Estimates for ideal, clean interfaces

Formula	Method	Interface separation energy [J/m^2]
film of γ-Ni (100) on rock-salt NbN (100)	ML-predicted r2SCAN+rVV10	2.89